Estimates, from a fitted model

Columns: ML-estimated Debye temperature Θ_D [K]; ML-estimated formation enthalpy [eV/atom]; ML-estimated melting temperature [K]; ML-estimated highest zone-center phonon frequency [cm⁻¹]; ML-estimated modulus of compression [GPa]
KFe₂P₂: 341, -0.56, 1400, 430, 49
TaPdGa: 287, -0.43, 1600, 240, 190
TaFe₀.₅₅V₁.₄₅: 341, -0.13, 2000, 320, 210
Ta1.26Ru0.74: 329, -0.34, 2600, 250, 260
BaPPd: 240, -1.08, 1500, 300, 73
Li2Cr3As3: 292, -0.45, 1300, 360, 61
TiPdSn: 338, -0.66, 1600, 220, 120
LiS (lithium disulfide): 401, -1.14, 920, 520, 32
CaCuTe₂: 190, -0.93, 1200, 190, 45
LuNiGe: 300, -0.83, 1800, 250, 120
TiLaSi: 306, -0.66, 1900, 330, 65
Ta₀.₉₅W₀.₀₅S: 322, -0.98, 2100, 390, 160
ZnCuP: 334, -0.26, 1200, 300, 90
Zr(MoS₄)₂: 244, -0.79, 1100, 530, 26
CaNdFeGe₅: 294, -0.55, 1300, 280, 80
La₂CoIr₀.₇Ti₀.₃O₆: 344, -2.67, 1800, 670, 160